# Values estimated by a neural network for real and hypothetical materials (not simulated directly)

## lead(111) on thorium dioxide (111) (fluorite type)
ML-r2SCAN+rVV10 with HSE06 band edges results
n-type Schottky barrier height: 2.51 eV

## BiNaTeS (space group No. 129), temperature: 300
ML-DFT (r2SCAN) results
mean κ_lat at 300 K with no phonon–isotope scattering (r2SCAN phonon BTE): 1.10 W/(m K)

## SnHfSe4 (space group No. 13)
ML-r2SCAN+rVV10 results
predicted Eg: 0.31 eV

## amorphous H31Nb69 (density 1.997 g/cm³)
ML-r2SCAN+rVV10 results
remark: a learned potential made the glass
Young's modulus E: 127 GPa

## TlSc4Ca2Rb2Ge7Cl8 (space group No. 99)
ML-r2SCAN+rVV10 results
plasma energy: 2.88 eV

## Ga3CuP2Te2 (space group No. 115), C on the P site
ML-r2SCAN with HSE06 band edges results
remark: further charges may be stable
acceptor ionization energy (−1/0): 0.03 eV

## PtGeO4 (space group No. 109)
ML-r2SCAN, quasi-harmonic to first order results
r2SCAN-calculated average linear thermal expansivity at T = 300 K: 4.3 ×10⁻⁶ K⁻¹

## V12FeNi4Sn3 (space group P31m)
ML-DFT (r2SCAN) results
bulk modulus B0: 158 GPa

## SiO2/HfO2 (amorphous, oxide dipole layer with Gd/Ba = 75/25)
ML-DFT (r2SCAN) results
remark: a learned potential made the glass; this method failed a lab check; the HfO2 is largely crystalline
ΔVth: -0.748 V

## Ag, dilute Ti impurity
ML-DFT (r2SCAN) results
heat of solution with respect to the pure elemental solute: 0.60 eV

## Ag2Li2RbCsCl6(110) (space group No. 60), from the bulk band edges
ML-r2SCAN+rVV10 results
ionisation energy: 6.03 eV

## tantalum(110) [Im-3m]/bismuth oxyfluoride (001) [P4/nmm] interface
ML-r2SCAN+rVV10 with HSE06 band edges results
remark: this method failed a lab check
n-type Schottky barrier height: 0.65 eV

## AuAgInF8(11-20) (space group No. 158)
ML-r2SCAN+rVV10 results
ionisation energy: 8.62 eV

## ScY3O6 (space group No. 36), Br on the O site, in the growth that favours it most
ML-r2SCAN with HSE06 band edges results
remark: further charges may be stable
midgap formation energy: 0.65 eV

## CuPdHfTa2Se (space group P-1)
ML-r2SCAN+rVV10 results
formation enthalpy: -0.44 eV atom⁻¹

## AlK3Se3 (space group No. 12)
ML-r2SCAN+rVV10 results
hole effective mass: 3.8 m0